Surrogate-model predictions

estimated r²SCAN+rVV10 gives Pm-3m Ba3SnO(100) on Pm-3m SrHg(110) a work of separation of 1.13 J m-2.

estimated r²SCAN+rVV10 predicts that Pm-3m Ba3SnO(110) on Pm-3n Nb3Au(110) has a work of separation of 1.78 J m-2.

estimated r²SCAN+rVV10 gives the Pt(001)/andalusite-structured Al$_{2}$SiO$_{5}$(001) interface (remark: this method failed a lab check: a work of adhesion's change between two substrates) a work of separation of 0.96 J m-2.

estimated r²SCAN+rVV10 predicts that the Ce(111)/ζ-Fe2N-structured Mo$_{2}$C(111) interface (remark: this method has passed no lab check, and failed one on pairs that react) has a work of separation of 3.62 J m-2.

estimated r²SCAN+rVV10 predicts that In(110) deposited on PbS(110) (remark: this method failed a lab check: work of separation) has a work of separation of 0.63 J m-2.

estimated r²SCAN+rVV10 predicts that P4/mmm Ba2Nb5O9(001) on Fm-3m CaSe(100) (remark: this method failed a lab check: work of separation) has a work of separation of 1.39 J m-2.

estimated r²SCAN+rVV10 gives P6322 Ni3N(10-11) on Fdd2 Y3Ge5(011) a work of separation of 3.19 J m-2.

estimated r²SCAN+rVV10 gives Fm-3m Rb2O(110) on Fm-3m BaTe(100) a work of separation of 0.58 J m-2.

estimated r²SCAN+rVV10 predicts that the CuZn(110)/scheelite-structured PbWO$_{4}$(001) interface (remark: this method failed a lab check: a work of adhesion's change between two substrates) has a work of separation of 0.53 J m-2.

estimated r²SCAN+rVV10 predicts that PrCd(100) deposited on CaO(100) (remark: this method failed a lab check: work of separation) has a work of separation of 0.81 J m-2.

estimated r²SCAN+rVV10 gives a tetragonal Dy₂O₂Te (102)/orthorhombic Ag₂BaSnSe₄ (001) junction a work of separation of 0.54 J m-2.

estimated r²SCAN+rVV10 gives the Ta(110)/pseudobrookite-structured Ta$_{3}$N$_{5}$(110) interface (remark: this method failed its lab check) a work of separation of 3.1 J m-2.

estimated r²SCAN+rVV10 predicts that MoP(10-10) deposited on BaNb$_{4}$O$_{6}$(001) has a work of separation of 1.59 J m-2.

estimated r²SCAN+rVV10 gives Pa-3 MgSe2(110) on Fd-3m Si(110) a work of separation of 1.76 J m-2.

estimated r²SCAN+rVV10 gives HoTl(100) deposited on WO$_{3}$(001) (remark: this method failed a lab check: work of separation) a work of separation of 3.87 J m-2.

estimated r²SCAN+rVV10 gives CoGe$_{2}$(111) deposited on CrB$_{4}$(101) a work of separation of 2.56 J m-2.